Learned estimates of DFT results for materials that may not exist

According to ML-DFT (r2SCAN), C₂₀H₂₈S₄ (space group P1̄) (at 300 K) has a lattice thermal conductivity without isotope scattering of 1.96 W/mK. At the ML-DFT (r2SCAN) level, Ti₁₅SnO₃₂ (space group P4̄m2) (at 300 K) shows a lattice thermal conductivity without isotope scattering of 4.3 W/mK. According to ML-DFT (r2SCAN), lithium gallium telluride (LiGaTe₂) (space group I4̄2d) has a mean κ_lat at 300 K with no phonon–isotope scattering (r2SCAN phonon BTE) of 6.0 W/mK. According to ML-r2SCAN+rVV10, La2MgMnSe5 (space group P-1) (at 300 K) has a lattice thermal conductivity without isotope scattering of 1.11 W/mK. At the ML-DFT (r2SCAN) level, BaSrCaWO₆ (space group Pc) (at 300 K) shows a lattice thermal conductivity without isotope scattering of 1.63 W/mK. At the ML-DFT (r2SCAN) level, Ag₂HgSiTe₄ (space group Pmn2₁) shows a mean κ_lat at 300 K with no phonon–isotope scattering (r2SCAN phonon BTE) of 0.48 W/mK. At the ML-r2SCAN+U level, Ba2AlTaO6 (space group Fm-3m) (at 300 K) shows a lattice thermal conductivity without isotope scattering of 9.7 W/mK. At the ML-DFT (r2SCAN) level, NiCe2S5 (space group C2/c) (at 300 K) shows a lattice thermal conductivity without isotope scattering of 2.02 W/mK. At the ML-DFT (r2SCAN) level, NiAl₂S₄ (space group P4₁22) (at 300 K) shows a lattice thermal conductivity without isotope scattering of 13.3 W/mK. According to ML-r2SCAN+rVV10, Mg3InCo3Te3Se4 (space group P21/c) has a mean κ_lat at 300 K with no phonon–isotope scattering (r2SCAN phonon BTE) of 2.43 W/mK. According to ML-r2SCAN+U, NiCrF₆ (space group R3̄) (at 300 K) has a lattice thermal conductivity without isotope scattering of 8.6 W/mK. According to ML-DFT (r2SCAN), K₃Ba₂Eu₃Sn₃S₂₈ (space group P2₁) (at 300 K) has a lattice thermal conductivity without isotope scattering of 0.51 W/mK. At the ML-DFT (r2SCAN) level, C₈H₁₈O₄S₄ (space group C2/c) shows a mean κ_lat at 300 K with no phonon–isotope scattering (r2SCAN phonon BTE) of 1.49 W/mK. At the ML-DFT (r2SCAN) level, Li3SbSe3 (space group R3c) (at 300 K) shows a lattice thermal conductivity without isotope scattering of 1.23 W/mK. At the ML-r2SCAN+rVV10 level, zirconium diiodide (ZrI₂) (space group R3m) shows a mean κ_lat at 300 K with no phonon–isotope scattering (r2SCAN phonon BTE) of 9.7 W/mK. According to ML-DFT (r2SCAN), Ba2TiO4 (space group I4/mmm) (at 300 K) has a lattice thermal conductivity without isotope scattering of 5.4 W/mK.